compound	space group	theory	cohesive energy with SOC [eV atom⁻¹]
Fe₂PdPt₅	Pbam, orthorhombic	ML-r2SCAN meta-GGA	5.14
Al4C2SeS	P21	ML-r2SCAN meta-GGA	5.00
KSrCeBiO₆	P-1, triclinic	ML-r2SCAN meta-GGA	4.88
MnPd₉Sn₂	P4/mmm, tetragonal	ML-r2SCAN meta-GGA	4.31
Zr₅Pd₆	Cmmm, orthorhombic	ML-r2SCAN meta-GGA	5.47
Sc₃Pt₂Au	P4/mmm, tetragonal	ML-r2SCAN meta-GGA	5.47
CaYCuAg	F-43m, cubic	ML-r2SCAN meta-GGA	3.44
V₃NiIr₄	P2₁/m, monoclinic	ML-r2SCAN meta-GGA	6.02
SrFeSn	P4/nmm, tetragonal	ML-r2SCAN meta-GGA	3.43
Ca3Cu2Zn2Si4	I4/m	ML-r2SCAN meta-GGA	3.62
LaGdAg₂Te₅	P2/m, monoclinic	ML-r²SCAN+rVV10	3.86
CsAuF₄	C2/c, monoclinic	ML-r²SCAN+rVV10	3.35
Cr₃Cu₇Ni₂Te₁₆	Imma, orthorhombic	ML-r2SCAN meta-GGA	3.03
CaSn₅Se₆	C2/m, monoclinic	ML-r²SCAN+rVV10	3.56
Fr3Ca2TaO6	Fddd	ML-r2SCAN meta-GGA	5.11
KNaSe₂O₇	P-1, triclinic	ML-r2SCAN meta-GGA	3.60